Rough figures, taken from calculations and perturbed at random

diamond-cubic germanium (Fd-3m), carbon-vacancy complex
functional: approximate HSE06
transition level above valence band (-1/-2): 0.5 eV

beta-gallia (C2/m), pair made of lithium at the gallium position and calcium at the gallium position
functional: approximate HSE06
transition level above valence band (-1/-2): 2.02 eV

monoclinic hafnium dioxide, pair made of silicon at the hafnium position and lutetium at the hafnium position
functional: approximate HSE06
remark: some electrons of Lu_Hf–Si_Hf(-2) may be the host's own
transition level above valence band (-1/-2): 4.6 eV

zinc-blende GaP (F-43m), O on P's site next to a vacancy of Ga
functional: approximate HSE06
transition level above valence band (0/-1): 0.49 eV

4H-carborundum, pair made of nitrogen at the carbon position and chlorine at the carbon position
functional: approximate HSE06
transition level above valence band (+1/0): 2.28 eV

wurtzite gallium(III) nitride, pair made of magnesium at the gallium position and calcium at the gallium position
functional: approximate HSE06
transition level above valence band (-1/-2): 1.43 eV

tetragonal germanium oxide, pair made of an oxygen vacancy and fluorine at the oxygen position
functional: approximate HSE06
transition level above valence band (+3/+1): 2.02 eV

cubic Y2O3 (Ia-3), Zr on Y's site next to interstitial O
functional: approximate HSE06
transition level above valence band (+1/-1): 1.95 eV

wurtzite aluminium nitride (P6_3mc), pair made of a native nitrogen interstitial and a native nitrogen interstitial
functional: approximate HSE06
transition level above valence band (-1/-2): 3.9 eV

zinc-blende gallium(III) arsenide (F-43m), pair made of a gallium vacancy and silicon at the arsenic position
functional: approximate HSE06
remark: Si_As–v_Ga can rearrange into a lower defect
transition level above valence band (-2/-3): 1.03 eV

hexagonal boron nitride, pair made of silicon at the boron position and beryllium at the boron position
functional: approximate HSE06
remark: Be_B–Si_B(-2) may not be converged
transition level above valence band (0/-2): 4.42 eV

monoclinic zirconium oxide, pair made of strontium at the zirconium position and carbon at the oxygen position
functional: approximate HSE06
remark: C_O–Sr_Zr(+4) is lower with its parts further apart; the host may rearrange around C_O–Sr_Zr(+4); C_O–Sr_Zr(+4) may not be converged
transition level above valence band (+4/+2): 2.78 eV

α-quartz silicon dioxide, pair made of arsenic at the silicon position and arsenic at the silicon position
functional: approximate HSE06
remark: the host may rearrange around As_Si–As_Si(0)
transition level above valence band (+2/0): 2.55 eV

diamond cubic elemental silicon, pair made of the chromium interstitial and a carbon substitutional
functional: approximate HSE06
transition level above valence band (+1/0): 1.13 eV

2H-molybdenum(IV) sulfide (P6_3/mmc), pair made of a sulfur vacancy and tungsten at the molybdenum position
functional: approximate HSE06
transition level above valence band (0/-1): 0.59 eV

bixbyite indium sesquioxide (Ia-3), pair made of the hydrogen interstitial and molybdenum at the indium position
functional: approximate HSE06
transition level above valence band (+3/+2): 2.5 eV

anatase titania (I4_1/amd), pair made of the hydrogen interstitial and a titanium vacancy
functional: approximate HSE06
remark: the host may rearrange around v_Ti–H_i(+1)
transition level above valence band (+1/-3): 2 eV

ordered Hf0.5Zr0.5O2 (Pc), pair made of scandium at the hafnium position and carbon at the oxygen position, chemically ordered alloy
functional: approximate HSE06
remark: the host may rearrange around C_O–Sc_Hf(+3)
transition level above valence band (+3/+2): 2.92 eV

indium gallium zinc oxide (P2/m), pair made of tin at the indium position and lithium at the zinc position, chemically ordered alloy
functional: approximate HSE06
transition level above valence band (+2/+1): 0.14 eV

θ-aluminium oxide, pair made of nitrogen at the oxygen position and hafnium at the aluminum position
functional: approximate HSE06
transition level above valence band (0/-1): 5.87 eV

beta-trisilicon tetranitride (P6_3/m), pair made of boron at the silicon position and aluminum at the silicon position
functional: approximate HSE06
transition level above valence band (0/-1): 1.33 eV